Estimated by a model fitted to DFT

When the complex formed by an Ag-on-La substitution and a Sr-on-La substitution (AgLa–SrLa) in rhombohedral LaAlO$_{3}$ is calculated with ML-HSE06, the binding energy (positive if they attract) (between neutral defects) is 0.57 eV.